{"formula": "film of Cr (110) on matlockite-structured BiOCl (001)", "xc": "ML-r²SCAN+rVV10 with HSE06 band edges", "electron barrier height [eV]": -0.05}
{"formula": "film of TiN (001) on fluorite-structured CeO₂ (110)", "xc": "ML-r²SCAN+rVV10 with HSE06 band edges", "electron barrier height [eV]": 0.72}
{"formula": "film of Cu (001) on TiO₂ (110) (brookite type)", "xc": "ML-r²SCAN+rVV10 with HSE06 band edges", "electron barrier height [eV]": 0.39}
{"formula": "film of RuAl (110) on lithium niobate-structured LiTaO₃ (101̄0)", "xc": "ML-r²SCAN+rVV10 with HSE06 band edges", "electron barrier height [eV]": 1.41}
{"formula": "film of Cr (110) on matlockite-structured LaOCl (001)", "xc": "ML-r²SCAN+rVV10 with HSE06 band edges", "electron barrier height [eV]": 1.39}
{"formula": "film of Pd (111) on Hf-terminated orthorhombic perovskite-structured SrHfO₃ (010)", "xc": "ML-r²SCAN+rVV10 with HSE06 band edges", "electron barrier height [eV]": 3.21}
{"formula": "film of Re (0001) on fluorite-structured SrF₂ (110)", "xc": "ML-r²SCAN+rVV10 with HSE06 band edges", "electron barrier height [eV]": 3.70}
{"formula": "film of Zn (0001) on B-type pentoxide-structured Ta₂O₅ (100)", "xc": "ML-r²SCAN+rVV10 with HSE06 band edges", "electron barrier height [eV]": 0.41}
{"formula": "film of CuAu (101) on zircon-structured ZrSiO₄ (101)", "xc": "ML-r²SCAN+rVV10 with HSE06 band edges", "electron barrier height [eV]": 3.38}
{"formula": "Ir(111) on CaSnO3(001) (orthorhombic perovskite structure)", "xc": "ML-r²SCAN+rVV10 with HSE06 band edges", "electron barrier height [eV]": 1.19}
{"formula": "Cu(111) on Ti-ended CaTiO3(010) (orthorhombic perovskite structure)", "xc": "ML-r²SCAN+rVV10 with HSE06 band edges", "electron barrier height [eV]": 0.42}
{"formula": "film of V (110) on thortveitite-structured Sc₂Si₂O₇ (110)", "xc": "ML-r²SCAN+rVV10 with HSE06 band edges", "electron barrier height [eV]": 1.52}
{"formula": "film of Zn (0001) on ilmenite-structured ZnTiO₃ (101̄4)", "xc": "ML-r²SCAN+rVV10 with HSE06 band edges", "electron barrier height [eV]": 0.90}
{"formula": "film of Bi (0001) on X1 oxyorthosilicate-structured La₂SiO₅ (1̄01)", "xc": "ML-r²SCAN+rVV10 with HSE06 band edges", "electron barrier height [eV]": 3.26}
{"formula": "Rh(001) on LiAlO2(100) (γ-LiAlO2 structure)", "xc": "ML-r²SCAN+rVV10 with HSE06 band edges", "electron barrier height [eV]": 2.69}
{"formula": "film of Ag (001) on rock salt-structured NaCl (001)", "xc": "ML-r²SCAN+rVV10 with HSE06 band edges", "electron barrier height [eV]": 2.63}